Estimates, from a fitted model

ZrP1.9S0.1, ML-estimated Debye temperature: 488 K (RT)